Estimated by a model fitted to DFT

zincblende zinc sulphide, vacancy-mediated F diffusion on the S sublattice, q=-1
functional: surrogate DFT-HSE06
migration barrier: 2.58 eV

diamond-cubic silicon, vacancy-mediated Mg diffusion on the Si sublattice, q=-4
functional: estimated DFT-r2SCAN
migration barrier: 1.98 eV

zincblende cadmium telluride (space group F-43m), complex formed by Li at the Cd position and Ag at the Cd position (Li(Cd)–Ag(Cd))
functional: ML-predicted DFT-HSE06
remark: shallow levels aren't counted
(-/2-) CTL above the VBM: 0.51 eV

Cu2O (space group Pn-3m), Lu migration by the interstitial mechanism, cuprite, charge +1
functional: estimated DFT-r2SCAN
migration barrier: 0.6 eV

wurtzite AlN (space group P63mc), Y on Al's site next to interstitial K
functional: ML-DFT-HSE06
remark: shallow levels aren't counted
(+/-) CTL above the VBM: 5.31 eV

wurtzite beryllia (space group P63mc), complex formed by Si at the Be position and Be on the O site (Si(Be)–Be(O))
functional: ML-predicted DFT-HSE06
binding energy E_b (neutral pair from neutral constituents, energy released on pairing): 7.37 eV

wurtzite gallium(III) nitride, interstitial Ta (Ta(i)) diffusion, q=+4
functional: ML-DFT-r2SCAN
migration barrier: 1.67 eV

germanium-I, complex formed by a substitutional Si impurity and a substitutional Re impurity (Si(Ge)–Re(Ge))
functional: ML-predicted DFT-HSE06
remark: shallow levels aren't counted
(2+/+) CTL above the VBM: 0.17 eV